Estimates for ideal, clean interfaces

Q: What does ML-estimated r2SCAN+rVV10 give for HfIr<sub>3</sub>(111) [Pm-3m] with a Cu(100) [Fm-3m] overlayer?
A: The interfacial work of separation is 3.95 J/m2.

Task: estimate the ML-estimated r2SCAN+rVV10 result for Pt<sub>3</sub>Ge<sub>2</sub>(001) [Pnma] with a Pt<sub>2</sub>Si(100) [I4/mmm] overlayer.
Answer: interfacial work of separation 2.38 J/m2

Task: estimate the ML-estimated r2SCAN+rVV10 result for Fm-3m YSe(100) on P42/m La2Pd2O5(100) (remark: this method failed a lab check: work of separation).
Answer: interfacial work of separation 1.33 J/m2

Q: What does ML-estimated r2SCAN+rVV10 give for Pm-3m NbO(100) on Cmcm Sr3Sn2O7(100) (remark: this method failed a lab check: work of separation)?
A: The interfacial work of separation is 2.28 J/m2.

Task: estimate the ML-estimated r2SCAN+rVV10 result for Pd<sub>7</sub>Se<sub>4</sub>(010) [P2<sub>1</sub>2<sub>1</sub>2] with a TaIr<sub>3</sub>(100) [Pm-3m] overlayer.
Answer: interfacial work of separation 3.62 J/m2

Task: estimate the ML-estimated r2SCAN+rVV10 result for Mo<sub>2</sub>B(211) [I4/mcm] with a LaMg(100) [Pm-3m] overlayer.
Answer: interfacial work of separation 2.91 J/m2

Task: estimate the ML-estimated r2SCAN+rVV10 result for TeO<sub>2</sub>(100) [P4<sub>1</sub>2<sub>1</sub>2] with a MgAg(110) [Pm-3m] overlayer (remark: this method failed a lab check: work of separation).
Answer: interfacial work of separation 1.96 J/m2

Q: What does ML-estimated r2SCAN+rVV10 give for Fddd TiSi2(111) on I4/mmm In(110)?
A: The interfacial work of separation is 1.27 J/m2.

Task: estimate the ML-estimated r2SCAN+rVV10 result for LaRu<sub>2</sub>(111) [Fd-3m] with a Pd(110) [Fm-3m] overlayer.
Answer: interfacial work of separation 3.78 J/m2

Q: What does ML-estimated r2SCAN+rVV10 give for NbIr(110) [P4/mmm] with an Ir(111) [Fm-3m] overlayer?
A: The interfacial work of separation is 5.75 J/m2.

Task: estimate the ML-estimated r2SCAN+rVV10 result for Rb<sub>2</sub>Se(110) [Fm-3m] with a LaRh(001) [Cmcm] overlayer (remark: this method failed a lab check: work of separation).
Answer: interfacial work of separation 0.8 J/m2

Q: What does ML-estimated r2SCAN+rVV10 give for Ag(111) deposited on Mo<sub>2</sub>N(101) (remark: this method has passed no lab check, and failed one on pairs that react)?
A: The interfacial work of separation is 2.09 J/m2.

Q: What does ML-estimated r2SCAN+rVV10 give for HfRu(110) [Pm-3m] with a Pt(110) [Fm-3m] overlayer?
A: The interfacial work of separation is 5.14 J/m2.

Q: What does ML-estimated r2SCAN+rVV10 give for Zr<sub>5</sub>Te<sub>6</sub>(10-11) [P-3m1] with a NbN(10-11) [P-6m2] overlayer?
A: The interfacial work of separation is 1.95 J/m2.

Task: estimate the ML-estimated r2SCAN+rVV10 result for FeSn(20-21) [P6/mmm] with a CuAl<sub>2</sub>(110) [I4/mcm] overlayer.
Answer: interfacial work of separation 2.06 J/m2

Task: estimate the ML-estimated r2SCAN+rVV10 result for V<sub>3</sub>B<sub>2</sub>(110) [P4/mbm] with a Zr(10-11) [P6<sub>3</sub>/mmc] overlayer.
Answer: interfacial work of separation 4.94 J/m2